Machine-learning estimates, not calculations

monoclinic zirconia (P21/c, No. 14), nearest-neighbor K_i–Sr_Zr pair / ML-HSE06 / pairing energy for Sr_Zr′′ + K_i^• -> (Sr_Zr–K_i)′ (energy released on pairing) 0.65 eV
beta-Ga2O3 (C2/m), Ni on Ga's site next to W on Ga's site / surrogate HSE06 (remark: shallow levels aren't counted) / charge-state transition level (2+/+) referenced to the VBM 2.17 eV
indium phosphide, nearest-neighbor Cl_i–Cu_In pair / estimated HSE06 / pairing energy for Cu_In′ + Cl_i^• -> (Cu_In–Cl_i)^× (energy released on pairing) 1.05 eV
C (Fd-3m), N on C's site next to interstitial K / surrogate HSE06 / pairing energy for N_C^• + K_i^• -> (N_C–K_i)^•• (energy released on pairing) -1.07 eV
rhombohedral lanthanum aluminate, nearest-neighbor Mo_Al–In_La pair / estimated HSE06 (remark: shallow levels aren't counted) / charge-state transition level (-/2-) referenced to the VBM 5.21 eV
2H-tungsten diselenide, nearest-neighbor Ge_W–Cl_Se pair / surrogate HSE06 (remark: shallow levels aren't counted) / charge-state transition level (0/-) referenced to the VBM 0.25 eV
silicon, nearest-neighbor As_Si–Ag_Si pair / estimated HSE06 (remark: shallow levels aren't counted) / charge-state transition level (0/-) referenced to the VBM 0.83 eV
β-Si3N4 (P63/m), Be on Si's site next to Hf on Si's site / estimated HSE06 (remark: shallow levels aren't counted) / charge-state transition level (-/2-) referenced to the VBM 1.54 eV